Estimates, from a fitted model

Columns: ML-estimated Debye temperature [K]; ML-estimated formation enthalpy [eV per atom]; ML-estimated hardness [gigapascals]; ML-estimated volume per atom [Å³]
SrPt₂Al₉: 373, -0.56, 6.6, 18.26
Ir0.9Pt0.1Te2: 202, -0.31, 2.42, 23.7
Al₄S: 429, -0.34, 2.74, 18.94
InPb₂Nb₅: 253, -0.06, 4.70, 19.42
Ti3Al0.68Ga0.32: 468, -0.29, 6.6, 16.73
Ni₃Y₂Ce₇: 153, -0.26, 1.66, 27.9
Al₈Cu₄La: 459, -0.31, 8.2, 15.97
Os₄Sn₁₂Y (Im3̄): 268, -0.16, 4.36, 21.9
CuTe₀.₁₁Rh₂Se₃.₈₉: 196, -0.44, 3.15, 19.25
PtYbO: 259, -2.2, 6.9, 15.11
Ru0.96Os0.04O2 (P42/mnm): 571, -1.1, 17.1, 10.46
HfMoTa: 265, -0.15, 5.1, 18.68
Al₅RbS₈: 300, -1.4, 3.15, 23.2
Zn₂MgTm (Fm3̄m): 298, -0.37, 2.37, 19.48
PdEuAl: 218, -0.78, 3.77, 21.5
Tl₃VGd: 164, -0.17, 1.79, 23.5